Predictions of a model fitted to DFT for possibly hypothetical materials.

ML-DFT (r2SCAN) run on InHf3Co4 (space group R-3m) finished: ρ × λ (worst axis) = 28.5 ×10⁻¹⁶ Ω m²